A fitted model's guesses for known or invented materials (not simulated directly)

With ML-hybrid DFT (HSE06), we obtain for ZnBe₇O₈ [P4̄2m, tetragonal] a predicted band gap of 6.96 eV. Calculations on Al₃Sn₆Bi₃As₄ [I4mm, tetragonal] with ML-hybrid DFT (HSE06) yield a predicted band gap of 0.00 eV. With ML-hybrid DFT (HSE06), we obtain for Ga₂S₃ [Cm, monoclinic] a predicted band gap of 2.75 eV. With ML-evGW0, we obtain for Li₃NbO₄ [Pmn2₁, orthorhombic] a predicted band gap of 8.47 eV. With ML-hybrid DFT (HSE06), we obtain for ordered Cd₀.₅Hg₀.₅Bi₂Te₂F₄ [C2/c, monoclinic] a predicted band gap of 1.78 eV. With ML-hybrid DFT (HSE06), we obtain for RbGeON [Ima2, orthorhombic] a predicted band gap of 4.05 eV. Calculations on Cu₃TaO₄ [P6̄2m, hexagonal] with ML-hybrid DFT (HSE06) yield a predicted band gap of 2.17 eV. Calculations on Rb4Ag6PdCl18 [I-4] with ML-hybrid DFT (HSE06) yield a predicted band gap of 0.00 eV. With ML-hybrid DFT (HSE06), we obtain for TlCsAl₂Br₈ [P321, trigonal] a predicted band gap of 5.11 eV. With ML-hybrid DFT (HSE06), we obtain for Ba₃Mg₄Zn₂N₆ [C2/m, monoclinic] a predicted band gap of 2.13 eV. Calculations on Cr₄Cu₃NiBiAu₃O₂₀ [P2/c, monoclinic] with ML-hybrid DFT (HSE06) yield a predicted band gap of 0.84 eV. Calculations on La₂LuZr₂U₂Te₁₀ [Cmcm, orthorhombic] with ML-hybrid DFT (HSE06) yield a predicted band gap of 0.00 eV. Calculations on C₁₄H₈O₄ [P2₁/c, monoclinic] with ML-hybrid DFT (HSE06) yield a predicted band gap of 2.89 eV. Calculations on ZnYVTe₃ [Pnma, orthorhombic] with ML-hybrid DFT (HSE06) yield a predicted band gap of 1.08 eV. Calculations on MnPaGe2O8 [I-4m2] with ML-hybrid DFT (HSE06) yield a predicted band gap of 1.52 eV. With ML-hybrid DFT (HSE06), we obtain for ordered Cs₀.₂₅Rb₀.₅Li₀.₂₅Br [Cmcm, orthorhombic] a predicted band gap of 5.44 eV.